A fitted model's guesses for possibly hypothetical materials (not calculations):

K0.5Ag0.5TaO3/Sr0.5Pb0.5SnO3 on KNbO3(001) / an ML model of a dielectric-dependent hybrid + SOC (remark: this method failed a lab check) / E_v(K0.5Ag0.5TaO3) - E_v(Sr0.5Pb0.5SnO3): -0.38 eV
Ba0.5Ca0.5Hf0.25Sn0.75O3/Y0.5Bi0.5Al0.25Sc0.75O3, (001) orientation, at the in-plane lattice constant of BiScO3 / an ML model of a dielectric-dependent hybrid + SOC (remark: this method failed a lab check) / E_v(Ba0.5Ca0.5Hf0.25Sn0.75O3) - E_v(Y0.5Bi0.5Al0.25Sc0.75O3): -1.72 eV